Rough figures, taken from calculations and perturbed at random.

Turning to aluminum-vacancy-assisted migration of aluminum-site boron in Al1 N1 (charge state -3), the approximate r²SCAN upper bound on the migration barrier (in all three dimensions) amounts to about 2.18 eV.
System: hafnium-vacancy-assisted migration of hafnium-site zirconium in monoclinic HfO2 (charge state -4); functional: approximate r²SCAN; upper bound on the migration barrier (in all three dimensions): 4.3 eV.
For Mn migration by the interstitial mechanism in HfZrO4 (Pc, ordered ferroelectric, charge +3, unpaired electrons: 4), the upper bound on the migration barrier (in all three dimensions) at the approximate r²SCAN level of theory is about 3.1 eV.
In this work, the upper bound on the migration barrier (within the (0 0 1) plane) for interstitial silver (Ag_i) diffusion in ordered crystalline InGaZnO4 (charge state +2, unpaired electrons: 1) (remark: In r2SCAN a form with the displaced host atom further from the guest, or the host further rearranged, lies up to 0.2 eV below the lowest compact form) at the approximate r²SCAN level is 1.04 eV.
Based on approximate r²SCAN, the upper bound on the migration barrier (in all three dimensions) for oxygen-vacancy-assisted migration of oxygen-site nitrogen in θ-Al2O3 (charge state -1) (remark: At the highest saddle the closed shell isn't the lowest electronic state) is estimated at 5.19 eV.
